Approximate values from a learned model for known or invented materials (not simulated directly):

We ran ML-r²SCAN on amorphous Fe₇₆W₁₄B₅Hf₅ alloy (remark: a learned potential made the glass) and found that its density is 10.24 g/cm³. When amorphous Ti77Al16Te7 oxide is calculated with ML-r2SCAN+rVV10 (remark: a learned potential made the glass), the density is 3.97 g/cm³. We ran ML-r2SCAN+rVV10 on amorphous Al73Ba22B5 oxynitride with 13% N (remark: a learned potential made the glass) and found that its density is 3.68 g/cm³. When a-In₀.₅₆Ga₀.₂₅Zn₀.₁₉O₁.₄₀₅ is calculated with ML-r2SCAN+rVV10 (remark: a learned potential made the glass), the density is 6.31 g/cm³. When amorphous Co72Ca19Nb9 is calculated with ML-r²SCAN (remark: a learned potential made the glass), the density is 6.28 g/cm³. We ran ML-r²SCAN on amorphous Co₇₅Mo₁₄P₁₁ alloy (remark: a learned potential made the glass) and found that its density is 8.79 g/cm³. We ran ML-r2SCAN+rVV10 on a-Bi₄₄As₂₉Se₂₂Sb₅ (remark: a learned potential made the glass) and found that its density is 6.74 g/cm³. When a-Ga₂O₃-SnO₂-ZnO (molar ratio 22.7:39.3:38) is calculated with ML-r2SCAN+rVV10 (remark: a learned potential made the glass), the density is 5.90 g/cm³. When a-Hf₀.₅Zr₀.₃₄Al₀.₁₆O₁.₅₉N₀.₂₂ is calculated with ML-r2SCAN+rVV10 (remark: a learned potential made the glass), the density is 7.41 g/cm³. We ran ML-r2SCAN+rVV10 on a-Al₂O₃-SiO₂-La₂O₃-HfO₂ (molar ratio 56.5:30.6:4.8:8.1) (remark: a learned potential made the glass) and found that its density is 3.63 g/cm³. When a-SnO₂-MgO-In₂O₃-SiO₂ (molar ratio 37.1:29.2:12.4:21.3) is calculated with ML-r2SCAN+rVV10 (remark: a learned potential made the glass), the density is 5.17 g/cm³. We ran ML-r2SCAN+rVV10 on a-In₆₉Te₁₈Ga₁₃ (remark: a learned potential made the glass) and found that its density is 6.23 g/cm³. When a-Te₈₉Ga₆Zn₅ is calculated with ML-r2SCAN+rVV10 (remark: a learned potential made the glass), the density is 5.64 g/cm³. When a-Si₀.₄₆Al₀.₄₅B₀.₀₉O₁.₂₆N₀.₃₁ is calculated with ML-r2SCAN+rVV10 (remark: a learned potential made the glass), the density is 2.72 g/cm³. When amorphous Fe₇₁B₂₆Al₃ alloy is calculated with ML-r²SCAN (remark: a learned potential made the glass), the density is 7.08 g/cm³. When amorphous Ni₄₆B₃₆Ta₁₈ alloy is calculated with ML-r²SCAN (remark: a learned potential made the glass), the density is 10.43 g/cm³. We ran ML-r²SCAN on amorphous Co49P34La13Fe4 (remark: a learned potential made the glass) and found that its density is 6.83 g/cm³. When a-Al₀.₉₂Mg₀.₀₈O₁.₁₄N₀.₂₂ is calculated with ML-r2SCAN+rVV10 (remark: a learned potential made the glass), the density is 3.10 g/cm³. When a-Se₈₂Te₁₁B₇ is calculated with ML-r2SCAN+rVV10 (remark: a learned potential made the glass), the density is 4.30 g/cm³. We ran ML-r2SCAN+rVV10 on a-Te₄₈Ge₄₆Se₆ (remark: a learned potential made the glass) and found that its density is 5.44 g/cm³. We ran ML-r2SCAN+rVV10 on a-Se₅₄Sc₃₁As₁₅ (remark: a learned potential made the glass) and found that its density is 4.39 g/cm³. When amorphous Zr76Zn24 oxide is calculated with ML-r2SCAN+rVV10 (remark: a learned potential made the glass), the density is 5.55 g/cm³. When amorphous Si61Te39 oxide is calculated with ML-r2SCAN+rVV10 (remark: a learned potential made the glass), the density is 3.71 g/cm³. When a-In₄₄As₃₅Ge₂₁ is calculated with ML-r2SCAN+rVV10 (remark: a learned potential made the glass), the density is 6.21 g/cm³.